Machine-learning estimates, not calculations

Within estimated r²SCAN+rVV10, PdSi(011)/YbSi2(11-20) is found to have a work of separation of 1.87 J/m2.
Within estimated r²SCAN+rVV10, CuAu(101) on W2B(101) (CuAl2 structure) (remark: this method has passed no lab check, and failed one on pairs that react) is found to have a work of separation of 3.55 J/m2.